# Surrogate-model predictions for possibly hypothetical materials (not simulated directly)

ML-r2SCAN and r2SCAN+rVV10 predicts that K2P3 (Cmc21) has a static dielectric constant κ of 7.7.
ML-r²SCAN gives Zn3La4O9 (R3) a static dielectric constant κ of 25.7.
ML-r²SCAN predicts that Eu4Sn3O12 (P1) has a static dielectric constant κ of 17.2.
ML-r²SCAN predicts that Ba2Sr2Nb2O9 (C2/m) has a static dielectric constant κ of 42.3.
ML-r²SCAN gives CuZn2InSe4 (I-42m) a static dielectric constant κ of 11.0.
ML-r2SCAN+U and HSE06 gives Li2VMo2PO5F10 (C2/m, #12) a static dielectric constant κ of 6.42.
ML-r²SCAN gives Al7SbTe16O44 (P1, #1) a static dielectric constant κ of 16.0.
ML-r²SCAN gives RaMn3S4 (P-62c, #190) a static dielectric constant κ of 11.4.
ML-r2SCAN and HSE06 gives Fr2OsO2F4 (C2/m, #12) a static dielectric constant κ of 6.38.
ML-r²SCAN predicts that Ca4Sn3GeO12 (I4_1/a, #88) has a static dielectric constant κ of 15.6.
ML-r2SCAN and r2SCAN+rVV10 predicts that Sr4Bi2S (I4/mmm, #139) has a static dielectric constant κ of 30.8.
ML-r²SCAN gives SrZn3O4 (Cm, #8) a static dielectric constant κ of 10.4.
ML-r2SCAN+rVV10 and HSE06 predicts that K2MnP2S6 (P2_1, #4) has a static dielectric constant κ of 7.9.
ML-r²SCAN predicts that Ba2PN3 (P-1) has a static dielectric constant κ of 20.5.
ML-r2SCAN and PBEsol+U predicts that ordered Cd0.8Zn0.2S (P6_3mc, #186) has a static dielectric constant κ of 9.4.
ML-r2SCAN and r2SCAN+rVV10 gives SnFPO3 (P3, #143) a static dielectric constant κ of 11.3.